Output of a DFT surrogate for materials that may not exist (not calculations).

Crystal & Space group & System & Functional & Remark & Result \\
\hline
Cd2 Ge1 O4 & #82 & temperature: 300 & ML-r2SCAN & - & average lattice thermal conductivity κ$_{L}$ at room temperature without isotope scattering (Boltzmann transport equation, r2SCAN) 4 W m-1 K-1 \\
crystalline TaSrNb$_{2}$ deposited on a-HfSiO$_{4}$, interfacial oxygen 7 nm⁻² & - & - & ML-r2SCAN & a learned potential made the glass; this method failed a lab check & Φ$_{m}$,eff 3.6 eV \\
amorphous Ir73Sc27 oxide & - & - & ML-r2SCAN+rVV10 & a learned potential made the glass & energy of formation -2.0 eV atom⁻¹ \\
Al2 Ge1 S10 Tm6 & #122 & - & ML-HSE06 & - & electronic dielectric constant 7.4 \\
F solute in Al at 900 K & - & - & ML-r2SCAN & - & grain boundary segregation free energy -0.7 eV \\
Au2 Mg2 Sn17 Sr4 & #119 & - & ML-r2SCAN & - & enthalpy of formation -0.3 eV atom⁻¹ \\
cubic RbMnF$_{3}$(100) on a tetragonal CuInS$_{2}$(110) substrate & - & - & ML-r2SCAN+rVV10 with HSE06 band edges & - & hole barrier from RbMnF$_{3}$ into CuInS$_{2}$ -1.4 eV \\
K2 S3 & #36 & - & ML-HSE06 & - & electronic dielectric constant 3.6 \\
Hf5 Si3 & #140 & (101) facet & ML-r2SCAN & - & γ$_{surf}$ 2.1 J/m^2 \\
Ge$_{17}$Se$_{8}$Ti$_{75}$ glass & - & - & ML-r2SCAN+rVV10 & a learned potential made the glass & mass per unit volume 5.0 g/cm³ \\
Ge$_{20}$Sb$_{31}$Si$_{7}$Te$_{42}$ glass & - & - & ML-HSE06 & a learned potential made the glass & estimated gap without tail states 1.3 eV \\
junction between GaAs$_{0.5}$Sb$_{0.5}$ and In$_{0.625}$Ga$_{0.375}$As, coherently strained to (110)-oriented InP & - & - & ML-HSE06 + SOC & this method failed a lab check & electron barrier from GaAs$_{0.5}$Sb$_{0.5}$ into In$_{0.625}$Ga$_{0.375}$As -0.5 eV \\
Al5 Li4 Mg4 Na1 Te20 Zn6 & #82 & - & ML-r2SCAN & - & r2SCAN-calculated ε$_{inf}$ 6.0 \\
Al1 Li1 Se2 & #84 & at 300 K & ML-r2SCAN+rVV10 & - & lattice thermal conductivity without isotope scattering 4 W m-1 K-1 \\
Ga4 O7 Rb2 & #11 & - & ML-HSE06 & - & estimated band gap 4.5 eV \\
O4 S1 Sr1 & #62 & sodium replacing strontium & ML-r2SCAN with HSE06 band edges & further charges may be stable & acceptor ionization energy (0/-1) 1.5 eV \\
Pd & Fm-3m & dilute Sn solute & ML-r2SCAN & - & impurity solution energy relative to its pure element -2.0 eV \\
orthorhombic RuP$_{2}$(101) on a cubic SrO(100) substrate & - & - & ML-r2SCAN+rVV10 with HSE06 band edges & - & hole barrier from RuP$_{2}$ into SrO 2.0 eV \\
Au1 Cu1 Ga10 Sr4 & #156 & - & ML-r2SCAN & - & bulk modulus 54 GPa \\
a-Gd$_{2}$Ba$_{2}$O$_{5}$–Si interface & - & - & ML-r2SCAN with hybrid band edges & a learned potential made the glass; this method failed a lab check & electron barrier from Si into Gd$_{2}$Ba$_{2}$O$_{5}$ 1.1 eV \\
Y2NiSn6Pd & P-4 & Sn and Ni on each other's sites, charge: 0 & ML-r2SCAN & - & formation energy of a close antisite pair 1.6 eV \\
Ag3SbSe4 & C2/m & - & ML-HSE06 & - & estimated band gap 0.0 eV \\
SnO$_{2}$-GeO$_{2}$-ZnO glass (22 mol% GeO$_{2}$ and 15 mol% ZnO, balance SnO$_{2}$) & - & - & ML-r2SCAN+rVV10 & a learned potential made the glass & energy of formation -1.7 eV atom⁻¹ \\
F4 I2 Sr1 & #70 & - & ML-PBE0 & - & static dielectric constant 10 \\
amorphous SiO2/HfO2 with an oxide layer of 75% Al and 25% Sc & - & - & ML-r2SCAN & a learned potential made the glass; this method failed a lab check; the HfO2 is largely crystalline & ΔV$_{th}$ 0.07 V \\
InP(100)–ScCu interface & - & - & ML-r2SCAN with HSE06 band edges & this method failed a lab check & E$_{c}$ − E$_{F}$ at the interface 0.1 eV \\
Li1 Mn1 O7 P2 & #4 & - & ML-r2SCAN & - & valence-band hole effective mass 5 m_e \\
As & P63/mmc & dilute Zn solute & ML-r2SCAN & - & impurity solution energy relative to its pure element 0.4 eV \\
Na6LaAs3 & P63mc & (11-21) surface & ML-r2SCAN & - & γ$_{surf}$ 0.5 J/m^2 \\
V5Co & Cmmm & (021) surface & ML-r2SCAN & - & γ$_{surf}$ 2.9 J/m^2 \\
amorphous Zr41Ga28Ta23Hf8 oxide & - & - & ML-r2SCAN+rVV10 & a learned potential made the glass & modulus of elasticity 119 GPa \\